Surrogate-model predictions

Formula & Symmetry & Case & Method & Remark & Result \\
\hline
InP & F-43m & Mo migration by the interstitial mechanism, zinc-blende, charge +3 & ML-HSE06 & - & migration barrier 1.83 eV \\
AlAs & - & Nb–Sb defect pair (Nb_Al–Sb_Al) & surrogate HSE06 & - & pairing energy (energy cost of separating the pair) for Nb_Al× + Sb_Al× ⇌ (Nb_Al–Sb_Al)× 0.35 eV \\
wurtzite AlN & P63mc & Sn on Al's site next to interstitial Li & ML-predicted HSE06 & - & pairing energy (energy cost of separating the pair) for Sn_Al′ + Li_i• ⇌ (Sn_Al–Li_i)× 1.12 eV \\
CuAu-I ordered InGaAs2 & P-4m2 & Fe on Ga's site next to interstitial N, an ordered alloy & estimated HSE06 & - & pairing energy (energy cost of separating the pair) for p-type limit, E_F = E_v 0.5 eV \\
Al2O3 & R-3c & Co migration by the interstitial mechanism, corundum, charge 0 & surrogate HSE06 & - & migration barrier 1.72 eV \\
C & Fd-3m & Sb–Li defect pair (Sb_C–Li_i) & surrogate HSE06 & - & pairing energy (energy cost of separating the pair) for Sb_C• + Li_i• ⇌ (Sb_C–Li_i)•• -0.72 eV \\
bixbyite In2O3 & Ia-3 & Cd–H defect pair (Cd_In–H_i) & ML-estimated HSE06 & shallow levels aren't counted & charge-state transition level (0/1+) referenced to the VBM 0.38 eV \\
zinc-blende GaAs & F-43m & Se on As's site next to interstitial C & ML-HSE06 & - & pairing energy (energy cost of separating the pair) for Se_As• + C_i′ + e⁻ ⇌ (Se_As–C_i)′ 0.78 eV \\
3C-SiC & - & Si-vacancy-assisted migration of Si-site As, charge state -1 & estimated r²SCAN & - & migration barrier 3.78 eV \\
β-Si3N4 & P63/m & C on Si's site next to interstitial Cr & ML-predicted HSE06 & - & pairing energy (energy cost of separating the pair) for neutral defects 2.53 eV \\
MgO & - & In–Nb defect pair (In_Mg–Nb_Mg) & surrogate HSE06 & - & pairing energy (energy cost of separating the pair) for neutral defects 0.51 eV \\
InGaZnO4 & P2/m & Be on Ga's site next to a vacancy of Zn, an ordered alloy & estimated HSE06 & shallow levels aren't counted & charge-state transition level (0/1+) referenced to the VBM 0.88 eV \\
rhombohedral YOF & - & interstitial C diffusion, charge state 0 & estimated r²SCAN & - & migration barrier 1.35 eV \\
ZnO & P63mc & In migration by the interstitial mechanism, wurtzite, charge +1 & surrogate r²SCAN & - & migration barrier 0.87 eV \\
α-quartz GeO2 & P3121 & Na on Ge's site next to Si on Ge's site & ML-predicted HSE06 & shallow levels aren't counted & charge-state transition level (0/1+) referenced to the VBM 1.43 eV \\
monoclinic HfO2 & P21/c & C on Hf's site next to Ca on Hf's site & surrogate HSE06 & shallow levels aren't counted & charge-state transition level (6-/4-) under the CBM 0.19 eV \\
BN & F-43m & Ge migration by the vacancy mechanism, zinc-blende, on B's site, paired with a vacancy of B, charge -2 & ML-estimated HSE06 & - & migration barrier 3.74 eV \\
α-SnO & P4/nmm & Zr on Sn's site next to a vacancy of Sn & ML-estimated HSE06 & shallow levels aren't counted & charge-state transition level (2-/1-) referenced to the VBM 0.17 eV \\
GaN & - & Cu–Zn defect pair (Cu_Ga–Zn_Ga) & estimated HSE06 & - & pairing energy (energy cost of separating the pair) for Cu_Ga× + Zn_Ga× + h⁺ ⇌ (Cu_Ga–Zn_Ga)• 0.45 eV \\
HfSiO4 & I41/amd & Fe on Hf's site next to Nb on Hf's site & ML-HSE06 & - & pairing energy (energy cost of separating the pair) for Fe_Hf× + Nb_Hf• ⇌ (Fe_Hf–Nb_Hf)• 0 eV \\
zinc blende Si0.5Ge0.5 & - & F–Fe defect pair (F_i–Fe_i), ordered alloy & ML-HSE06 & shallow levels aren't counted & charge-state transition level (1+/2+) referenced to the VBM 0.04 eV \\
zinc-blende ZnSe & F-43m & Sb on Zn's site next to Ta on Zn's site & surrogate HSE06 & - & pairing energy (energy cost of separating the pair) for n-type limit, E_F = E_c 0.38 eV \\
low quartz (SiO2) & - & Sn–K defect pair (Sn_Si–K_i) & ML-estimated HSE06 & shallow levels aren't counted & charge-state transition level (1-/1+) referenced to the VBM 4.98 eV \\
Si & - & Li–Na defect pair (Li_i–Na_i) & estimated HSE06 & - & pairing energy (energy cost of separating the pair) for neutral defects 0 eV \\